A machine-learned model estimated all of the following values to approximate the stated functional; they are not calculations or measurements. Some random noise has been added.

The ML-predicted r2SCAN value of the relaxed separation energy per unit area for CuAu(101) deposited over a sheet density of 2.4e14 C atoms per cm² on NaF(001) (rock salt structure) (remark: not checked against measurements) is about 0.0 J/m².
The short answer is that the ML-predicted r2SCAN impurity-modified work of separation for NiAl(110) on TaN(11-20) (ε-TaN structure) with 4.8 atoms of H per square nanometre where the two meet (remark: not checked against measurements) is 0.66 J/m2.
Modelling a layer of W(110) on a substrate of molybdenum disilicide-type WSi2(101) with Mn at 14.2 atoms per nm² sandwiched between them (remark: not checked against measurements) with ML-predicted r2SCAN, one finds that the impurity-modified work of separation is 4.8 J/m2.
Next is the Zr(0001)-on-TiSi(110) (FeB structure) interface carrying C at a dose of 8.1e14 cm^-2 (remark: not checked against measurements), where ML-predicted r2SCAN puts the impurity-modified work of separation at 2.7 J/m2.
System: W-ended W2B(001) (CuAl2 structure) covered first with O at a coverage of 1.57 ML and then with Bi(0001) (remark: this method has passed no lab check, and failed one on pairs that react); functional: ML-predicted r2SCAN+rVV10; work of separation after relaxation: about 0.8 J/m².
Applied to the Ru(0001)/baddeleyite-type HfO2(-111) interface after the addition of 1/4 ML of N (remark: this method failed a lab check: a work of adhesion's change between two substrates), ML-predicted r2SCAN+rVV10 gives the separation energy per unit area (after relaxation, impurity kept on the side that minimizes the energy) as about 1.30 J/m2.
Checked the ML-predicted r2SCAN relaxed interfacial work of separation for corundum-type Al2O3(0001) coated with Al(001), with 7.2e14 Ti atoms per square centimetre at the boundary (remark: not checked against measurements) and got about 1.61 J/m2.
With ML-predicted r2SCAN+rVV10, the relaxed work of adhesion for the Ni(001)/TiO2-ended cubic perovskite-type SrTiO3(001) interface with 6.6 C atoms per square nanometre (remark: this method failed a lab check: a work of adhesion's change between two substrates) is 1.5 J/m².
Within the ML-predicted r2SCAN approximation, the relaxed work of adhesion for an overlayer of Ir(001) on β-gallia-type Al2O3(100) with 6.1e14 atoms/cm² of B at the buried interface (remark: not checked against measurements) takes the value about 0.07 J/m2.
For the relaxed interfacial work of separation for a layer of Ag(001) on a substrate of CuAl2-type Ta2B(101) with 9.2e14 atoms/cm² of O sandwiched between them (remark: this method has passed no lab check, and failed one on pairs that react), the ML-predicted r2SCAN+rVV10 value is 0.99 J/m².
For Cu(111) on MoB2(10-14) (rhombohedral MoB2 structure) with 2.9 atoms of S per square nanometre between them (remark: not checked against measurements), the interfacial work of separation expected from ML-predicted r2SCAN is 1.52 J/m2.
Here the impurity-modified work of separation for an interface holding C impurities at 7.8e14 cm⁻² between Pb(111) and Si-ended RuSi(111) (caesium chloride structure) (remark: not checked against measurements) is given by ML-predicted r2SCAN as 0.8 J/m².
The work of separation after relaxation that ML-predicted r2SCAN+rVV10 assigns to the Au(111)/A-type sesquioxide-type La2O3(0001) interface after the addition of 0.77 ML of Ti (remark: this method failed a lab check: a work of adhesion's change between two substrates) is about 2.45 J/m2.
